Estimated by a model fitted to DFT

ML-predicted HSE06 run on 4H-SiC, Mn interstitial beside P substituting for Si (remark: shallow levels aren't counted) finished: transition level below conduction band (+2/+1) = 1.66 eV